Y2TiO3(O2)2 (space group Imm2) by ML-r2SCAN+rVV10 → formation energy -2.89 eV per atom
Ir3C(010) surface (space group Cmcm) by ML-RPBE → adsorption energy of CH3 by RPBE 0.44 eV
YAgO2 (space group P63/mmc) by ML-DFT-r2SCAN (remark: without LO-TO splitting) → highest zone-center phonon 642 cm⁻¹
Mg2WH8 (space group I-42m), Cu on Mg's site, in the growth that favours it most by ML-r2SCAN with HSE06 band edges (remark: further charges may be stable) → formation energy with Fermi level in mid gap 2.17 eV
Ca3LaAlSb4 (space group Pca21) by ML-DFT-r2SCAN → formation energy -1.11 eV per atom
TiSn3O8 (space group Immm), Nb on Ti's site by ML-DFT-HSE06 (remark: further charges may be stable) → transition level above valence band (+1/0) 2.88 eV
β-Al0.5In0.25Ga1.25O3/β-Al1.25In0.25Ga0.5O3 on β-AlIn0.25Ga0.75O3(−201) by an ML model of a dielectric-dependent hybrid+SOC (remark: this method failed a lab check) → electron barrier from the first layer into the second 0.50 eV
Pm-3m ScF3(110) on Ia-3 Y2O3(110) by ML-r2SCAN+rVV10 with HSE06 band edges → valence offset (film less substrate) -2.85 eV